Estimates from a network trained on simulations for materials that may not exist

| Compound | Space group | Case | Functional | Remark | Result |
|---|---|---|---|---|---|
| GeN4OTa2 | Cmcm | - | ML-HSE06 | - | estimated energy gap 2.38 eV |
| Ba2LaO6Ta | P2_1/c | strontium on the lanthanum site (Sr_{La}), in the growth environment that most promotes this defect | ML-r2SCAN with HSE06 band edges | further charges may be stable | formation energy (EF = Eg/2) -0.44 eV |
| Ca4MgO5 | P3m1 | interstitial lithium atom (Li_{i}) | an ML model of the study of a defect (r2SCAN, against HSE06's band edges) | further charges may be stable | defect formation enthalpy at mid-gap EF under the growth conditions most favourable to the defect -0.58 eV |
| Bi21Cd3O38Sn2Ti6 | Cmc2_1 | - | ML-r²SCAN | - | room-temperature resistivity 86 micro-ohm cm |
| Al2Ca5P6 | Pbam | tin on the phosphorus site (Sn_{P}) | ML-r2SCAN with HSE06 band edges | further charges may be stable | (0/-) thermodynamic transition level above the valence band edge 0.74 eV |
| non-crystalline Si33.5Al5.9O29.7N30.9 | - | - | ML-r²SCAN | a learned potential made the glass | static k value 6.84 |
| Ge3N4 | Fd-3m | - | ML-r²SCAN | - | isotropic average of the lattice thermal conductivity tensor at 300 K without isotopic disorder (phonon Boltzmann equation, r2SCAN meta-GGA) 56 W/mK |
| gold in copper at 700 K | - | - | ML-r²SCAN | - | Gibbs energy of GB segregation -0.32 eV |
| CuAu (101) deposited on ZnAl2O4 (001) | - | - | ML-r2SCAN+rVV10 with HSE06 band edges | - | n-type SBH 2.82 eV |
| non-crystalline (Zr0.68Ti0.32)O2 | - | - | ML-r2SCAN+rVV10 | a learned potential made the glass | mass per unit volume 5.06 g/cm³ |
| In0.125Ga0.875As/GaAs0.375P0.625 on AlAs0.1875P0.8125(110) | - | - | ML-HSE06 + SOC | this method failed a lab check | ΔEv (first layer relative to the second layer) 0.54 eV |
| Hf11Mg4N16 | I4/mmm | - | ML-HSE06 | - | estimated energy gap 0.00 eV |
| Ba7O47P2V14 | P2_1/c | - | ML-r²SCAN | - | hole eff. mass 17.2 m_e |
| V3Mn8Al | P3m1 | (0001) surface | ML-RPBE | - | ΔE_N (RPBE) -1.58 eV |
| Ac2Be4Hg2LaO15Rh3 | C2 | (20-1)-oriented surface | ML-r²SCAN | - | ionization potential 4.55 eV |
| CdZr in contact with a-ZrO2 | - | - | ML-r²SCAN | a learned potential made the glass; this method failed a lab check | effective work function (EWF) 3.70 eV |